The sulfur–indium anti-site defect pair in In2TeS2 (space group I41md) (charge: 0) was studied in ML-r2SCAN+rVV10, where its energy to exchange two nearby atoms equals 3.62 eV.

Within ML-r2SCAN+rVV10, I4/mmm Rb2HgO2 (001)/Pmc21 AlGaN2 (100) [wurtzite (11-20)] (remark: this method failed a lab check) is found to have a work of separation of 0.80 J/m².

LaSBC (space group P4/nmm) was studied in ML-r2SCAN, where its bulk modulus equals 120 GPa.

Within ML-HSE06+SOC, the junction between Ga0.9375Al0.0625As and Ga0.3125Al0.6875As, coherently strained to (001)-oriented GaAs (remark: this method failed a lab check) is found to have a hole barrier from the first layer into the second of 0.36 eV.

Within ML-r2SCAN, TlNaPaS3 (space group Cmcm) is found to have a hole mass of 32.2 m_e.

Ba3Mg3Te4S2 (space group I-42d) was studied in ML-r2SCAN+rVV10, where its mean lattice thermal conductivity with one isotope of each element at 300 K by the Boltzmann equation in r2SCAN equals 0.99 W/(m K).

HfO2 (−111) (baddeleyite structure) covered by Co (0001) was studied in ML-r2SCAN+rVV10 with HSE06 band edges, where its electron barrier equals 2.09 eV.

Within ML-r2SCAN with HSE06 band edges, interstitial Bi in SrBi2O4 (space group I4/mmm) (remark: further charges may be stable) is found to have a transition level above valence band (+1/0) of 1.61 eV.

amorphous Si59Al29Y12 oxynitride with 37% N was studied in ML-r2SCAN (remark: a learned potential made the glass), where its formation energy equals -2.32 eV/atom.

Ba3P6O6N8 (space group P-3) was studied in ML-r2SCAN, where its static dielectric constant equals 10.3.

R-3c IrF3 (01-12) grown on R3m BaTiO3 (11-20) was studied in ML-r2SCAN+rVV10 with HSE06 band edges, where its valence offset (film less substrate) equals 1.43 eV.

Within ML-r2SCAN, ordered In0.75Ga0.25Nd (space group P4/mmm) is found to have a shear modulus of 24.7 GPa.

Within ML-r2SCAN on a learned potential's paths, migration of the B vacancy in niobium diboride (space group P6/mmm) (path: the easiest) is found to have a migration barrier of 1.42 eV.

Within ML-r2SCAN, Hf14Ti2Ge7Ir (space group I4/mmm) is found to have a plasma frequency of 2.36 eV.

An isolated As solute atom in manganese metal (space group P4132) was studied in ML-r2SCAN, where its heat of solution from its element equals -0.61 eV.

Within ML-r2SCAN with HSE06 band edges, interstitial Cu in Cd4OS3 (space group Pmn21) (in the growth that favours it most) (remark: further charges may be stable) is found to have a formation energy with Fermi level in mid gap of 0.23 eV.

amorphous SiO2 with an In3Ni metal gate was studied in ML-r2SCAN (remark: a learned potential made the glass; this method failed a lab check), where its effective work function equals 4.08 eV.

C16F11BrN2Te3 (space group R-3) was studied in ML-HSE06, where its estimated band gap equals 1.84 eV.

NiTi2NbN5 (space group P-1) was studied in ML-r2SCAN, where its static dielectric constant equals 71.

Within ML-HSE06+SOC, Sn/Si0.875Ge0.0625Sn0.0625 on Si0.625Ge0.375(001) (remark: this method failed a lab check) is found to have a hole barrier from the first layer into the second of 0.82 eV.

The O vacancy in Rb5Nd4Si4O16F (space group I-4) (Δμ at the growth limit of lowest defect ΔH_f) was studied in ML-r2SCAN with HSE06 band edges (remark: further charges may be stable), where its formation energy with Fermi level in mid gap equals 0.50 eV.

Within ML-r2SCAN+rVV10, SrAs2Se4 (space group R-3m) is found to have a shear modulus of 21.0 GPa.

The neutral Ba vacancy in BaMg9Au3 (space group C2/m) (under barium-rich conditions) was studied in ML-r2SCAN, where its formation energy equals 2.39 eV.

Within ML-r2SCAN+rVV10, a-B0.38Al0.31Hf0.31O1.655 (remark: a learned potential made the glass) is found to have a Young's modulus of 109 GPa.

Within ML-r2SCAN, Be3Ge2O7 (space group P1) is found to have a mean lattice thermal conductivity with one isotope of each element at 300 K by the Boltzmann equation in r2SCAN of 24.5 W/(m K).

Within ML-r2SCAN+rVV10, quasi-harmonic to first order, RbAsS3 (space group Cmc21) is found to have a mean linear thermal expansion at 300 K by r2SCAN of 31.4 10⁻⁶/K.

Im-3m Na(110) on I41/amd TiO2(112) was studied in ML-r2SCAN+rVV10 (remark: this method failed a lab check), where its work of separation equals 1.12 J/m².

Te on P's site in ZnP4 (space group P41212) (in the growth that favours it most) was studied in ML-r2SCAN with HSE06 band edges (remark: further charges may be stable), where its formation energy with Fermi level in mid gap equals 1.23 eV.

YAlO3 (001) (orthorhombic perovskite type) covered by Al (001) was studied in ML-r2SCAN+rVV10 with HSE06 band edges, where its electron barrier equals 2.82 eV.

Sc4In7Cu4Sb (space group Amm2) was studied in ML-r2SCAN, where its estimated band gap equals 0.00 eV.

Mn4Nb3Bi3O18 (space group R-3m) was studied in ML-r2SCAN+U, where its electron effective mass equals 2.50 m_e.

amorphous Ti0.9La0.1O1.95 on 4H-SiC was studied in ML-r2SCAN with hybrid band edges (remark: a learned potential made the glass; this method failed a lab check), where its electron barrier equals -0.40 eV.